# Surrogate-model predictions for known or invented materials (not first-principles results)

When V3Sc2Si (0001) (P63/mmc) is calculated with an ML model of the study of adsorption in HSE06+D4 (starting from r2SCAN's structures), the E_ads of OH (HSE06+D4) is -2.44 eV.

We ran ML-RPBE on ordered Hf0.75Ti0.25N (01-18) (R-3m) and found that its RPBE adsorption energy of H is -0.48 eV.

We ran an ML model of the study of adsorption in HSE06+D4 (starting from r2SCAN's structures) on the (11-20) surface of Ba4IrO6 (R-3c) and found that its ΔE_ads of H (HSE06-D4) is -1.05 eV.

When the (100) surface of K2WO4 (C2) is calculated with an ML model of the study of adsorption in HSE06+D4 (starting from r2SCAN's structures), the E_ads of CO (HSE06+D4) is -0.38 eV.

We ran ML-RPBE on the (100) surface of V3Te2P2 (Fmmm) and found that its energy of adsorption of OH (GGA-RPBE) is -0.10 eV.

We ran ML-r²SCAN on the (100) surface of MgAl2O4 (Fd-3m) and found that its H adsorption energy (r2SCAN) is 0.65 eV.

We ran ML-BEEF-vdW, on RPBE's structures on NbGePt (001) (P4/nmm) and found that its BEEF-vdW hydrogen adsorption energy E_ads is -0.11 eV.

When Fe2Ca3O6 (001) (I4/mmm) is calculated with ML-RPBE, the RPBE adsorption energy of H is 0.01 eV.

When Ga2NiO4 (111) (Pnma) is calculated with ML-RPBE, the RPBE adsorption energy of N is 2.00 eV.

We ran ML-RPBE on AlScSrO4 (100) (P4122) and found that its RPBE adsorption energy of N is 1.71 eV.

We ran ML-r²SCAN on LaS (100) (Fm-3m) and found that its r²SCAN adsorption energy of OH is -1.56 eV.

We ran ML-RPBE on PtGdSi (101) (I41md) and found that its RPBE adsorption energy of N is -0.74 eV.

We ran an ML model of the study of adsorption in HSE06+D4 (starting from r2SCAN's structures) on Nb8TaO (010) (Cm) and found that its ΔE_ads of S (HSE06-D4) is -3.84 eV.

We ran ML-r²SCAN on TiGe3B2Mo (0001) (P-31m) and found that its r²SCAN adsorption energy of NH2 is -0.03 eV.

When In4Li5 (0001) (P-3m1) is calculated with an ML model of the study of adsorption in HSE06+D4 (starting from r2SCAN's structures), the ΔE_ads of N (HSE06-D4) is 0.16 eV.